Estimated by a model fitted to DFT

theta-Al2O3 [C2/m], F on O's site next to La on Al's site | ML-estimated HSE06 | binding energy (positive if they attract) (F_O(+1) + La_Al(0) → F_O–La_Al(+1)) 0.55 eV
zinc-blende gallium monoarsenide [F4̄3m], Cl–Ga defect pair (Cl_As–Ga_As) | ML-HSE06 | binding energy (positive if they attract) (Cl_As(+2) + Ga_As(-1) → Cl_As–Ga_As(+1)) 0.75 eV
wurtzite AlN [P63mc], As on N's site next to Y on Al's site | ML-predicted HSE06 | binding energy (positive if they attract) (between neutral defects) -0.19 eV
monoclinic hafnium dioxide, Si–Na defect pair (Si_O–Naᵢ) | ML-estimated HSE06 | binding energy (positive if they attract) (Si_O(+2) + Na_i(+1) → Si_O–Na_i(+3)) -0.01 eV
zinc-blende GaSb [F-43m], Ti on Ga's site next to interstitial Mn | ML-predicted HSE06 | binding energy (positive if they attract) (Fermi level at mid-gap) 0.12 eV
hafnon (hafnium(IV) silicate), vacancy–C defect pair (Vac_Hf–Cᵢ) | ML-HSE06 | binding energy (positive if they attract) (between neutral defects) 10.81 eV
beta-gallia, Cr–Cu defect pair (Crᵢ–Cuᵢ) | ML-predicted HSE06 | binding energy (positive if they attract) (between neutral defects) 0.6 eV
2H-molybdenum(IV) sulfide, F–Zn defect pair (F_S–Zn_Mo) | ML-HSE06 | binding energy (positive if they attract) (F_S(+1) + Zn_Mo(-1) → F_S–Zn_Mo(0)) 1.47 eV
HfZrO4 [Pc], vacancy of O next to interstitial Cr, an ordered alloy | ML-estimated HSE06 | binding energy (positive if they attract) (v_O(0) + Cr_i(0) → v_O–Cr_i(0)) 1.2 eV
diamond-cubic Ge [Fd-3m], P on Ge's site next to interstitial N | ML-HSE06 | binding energy (positive if they attract) (between neutral defects) 1.12 eV
diamond cubic elemental silicon, Cl–Zn defect pair (Cl_Si–Zn_Si) | ML-HSE06 | binding energy (positive if they attract) (between neutral defects) 3.49 eV
4H-carborundum, Sn–H defect pair (Sn_Si–Hᵢ) | ML-HSE06 | binding energy (positive if they attract) (Sn_Si(0) + H_i(+1) → Sn_Si–H_i(+1)) 0.21 eV
zinc-blende indium monophosphide, H–Na defect pair (Hᵢ–Naᵢ) | ML-estimated HSE06 | binding energy (positive if they attract) (Fermi level at the conduction band's bottom) 0.7 eV
zinc-blende SiGe, Pt–Sc defect pair (Pt_Si–Sc_Ge), ordered alloy phase | ML-predicted HSE06 | binding energy (positive if they attract) (Pt_Si(-1) + Sc_Ge(-1) → Pt_Si–Sc_Ge(-2)) 0.19 eV
cubic yttrium(III) oxide [Ia3̄], F–Co defect pair (F_O–Coᵢ) | ML-HSE06 | binding energy (positive if they attract) (between neutral defects) 0.55 eV
indium gallium zinc oxide [P2/m], Li–Sn defect pair (Li_In–Sn_In), ordered alloy phase | surrogate HSE06 | binding energy (positive if they attract) (Li_In(-1) + Sn_In(+1) → Li_In–Sn_In(0)) 0.47 eV
CuAu-type InGaAs₂, La–Zn defect pair (La_In–Zn_Ga), ordered alloy phase | ML-predicted HSE06 | binding energy (positive if they attract) (Fermi level at the conduction band's bottom) -0.02 eV
alpha-gallium mononitride, As–Nb defect pair (As_N–Nb_Ga) | surrogate HSE06 | binding energy (positive if they attract) (As_N(0) + Nb_Ga(+2) → As_N–Nb_Ga(+2)) 0.25 eV
hexagonal La2O3 [P-3m1], Hf on La's site next to Li on La's site | ML-HSE06 | binding energy (positive if they attract) (Hf_La(+1) + Li_La(-2) → Hf_La–Li_La(-1)) 0.54 eV
low quartz (silicon(IV) oxide), As–Hf defect pair (As_Si–Hf_Si) | ML-HSE06 | binding energy (positive if they attract) (between neutral defects) 0.35 eV
hexagonal boron nitride, Ti–vacancy defect pair (Ti_B–Vac_B) | surrogate HSE06 | binding energy (positive if they attract) (Ti_B(+1) + v_B(-1) → Ti_B–v_B(0)) 3.07 eV
carbon [Fd3̄m], Be–Ru defect pair (Be_C–Ru_C) | ML-HSE06 | binding energy (positive if they attract) (Be_C(0) + Ru_C(+2) → Be_C–Ru_C(+2)) 4.53 eV
tungstenite (tungsten(IV) sulfide) [P6₃/mmc], Mg–Ni defect pair (Mg_W–Niᵢ) | ML-predicted HSE06 | binding energy (positive if they attract) (Mg_W(-2) + Ni_i(0) → Mg_W–Ni_i(-2)) 1.31 eV
Cu2O [Pn-3m], Y on Cu's site next to interstitial Li | estimated HSE06 | binding energy (positive if they attract) (between neutral defects) -0.03 eV